Surrogate-model predictions

1. monoclinic HfO2 in P21/c, complex of tungsten on the hafnium site and tungsten in place of one hafnium atom: ML-estimated HSE06 (remark: shallow levels aren't counted) 0/-1 charge-state transition energy above the VBM 4.79 eV